The (01-12) face of TiAcHf2N4 (titanium actinium hafnium nitride) [#166] was studied in ML-r2SCAN meta-GGA, where its WF equals 2.27 eV.
Within ML-r2SCAN meta-GGA, the (100) face of MoVN (molybdenum vanadium nitride) [#119] is found to have a WF of 3.68 eV.
The (112) surface of V4Fe3Ru [P4/mmm] was studied in ML-r2SCAN meta-GGA, where its WF equals 4.25 eV.
The (0001) surface of Ba6Rh2Ag [P-31m] was studied in ML-r2SCAN meta-GGA, where its WF equals 2.47 eV.